Estimates, from a fitted model

compound | ML-estimated electron effective mass [m0]
As0.27P0.73 0.26
Al3P3CoAs 0.64
Tl3SbO3 0.51
InP0.89Sb0.11 0.061
Ba2Sc6Fe4S17 3.7
GeBeAs2 0.35
GeC 0.38
La2ZnS4 0.8
Pr3Cu2Sb3O14 3.6
Rb4GeTe4 1.1
Sb2Te1.08Se1.92 0.14
InGaCo2Se5 1.2
AlIn3Ga2As6 0.051
orthorhombic P0.99Se0.01 (Cmce) 0.31
Cd1.15In1.7Sn0.075Ti0.075O4 0.23
CsTaO3 1.2
Rb3CdSiBAs4 0.43
Rb2CuBr4 3.1
Al3Br7 1.0
TbInOSe2 0.38
ZnInSbO4 0.69
Cr2CdSiSe6 0.9
P0.4S0.6 1.4
InAs0.49P0.51 0.049
Ba2TmSbSe6 0.32
Pb0.99S0.01Te 0.053
Ba4SnAs4 0.63
K5NbO5 0.66
Pb0.1Bi1.9Te3 0.14
Zn4In2Hg3Se10 0.10
GeSeO5 0.51
KSe2 1.0